Estimates, from a fitted model

# ML-estimated linear thermal expansivity [10⁻⁶/K]; ML-estimated isotropic shear modulus [GPa]; ML-estimated atomic volume [Å³]; ML-estimated thermal conductivity [W/(m K)]
copper selenate is 12.8 29.1 12.29 3.10
CaTiV2O8 is 6.8 42.2 12.98 2.95
Pd2Ge is 17.0 42.9 14.68 28.2
AgZn2AlSe4 is 7.3 23.5 23.3 1.45
Pr2S2O is 11.4 39.0 21.3 2.09
Pr6Si2N is 10.9 31.0 26.3 4.34
Pr3GaO6 is 10.2 54 15.12 2.52
Pd0.35Ir0.65 is 7.9 147 14.24 109